According to ML-r²SCAN, Tm2HfN3 (space group Immm) has a shear modulus μ of 170 GPa. At the ML-GGA-PBEsol level, K2CN4O5 (space group P21/c) shows a shear modulus μ of 8 GPa. At the ML-r²SCAN+rVV10 level, Rb2Hg3Cl8 (space group C2/m) shows a shear modulus μ of 4.8 GPa. At the ML-r²SCAN level, YMg8Zn4 (space group I4/mmm) shows a shear modulus μ of 39 GPa.